compound; symmetry; functional; estimated band-gap energy [eV]
B2NbRu; Pnma, orthorhombic; ML-HSE06; 0.00
Bi2MgS4; C2/m; ML-HSE06; 2.17
Al2InSe; R-3, rhombohedral; ML-HSE06; 0.00
F4NiZn; C2/c, monoclinic; ML-HSE06; 5.79
Br18CuH24O8Ti20; P-1, triclinic; ML-HSE06; 1.46
C2N4S3Ti2Y8; P-62m, hexagonal; ML-HSE06; 0.00
Te2Br2Cl2; P1; ML-HSE06; 1.73
AsCl5Fr2; I4mm, tetragonal; ML-HSE06; 4.22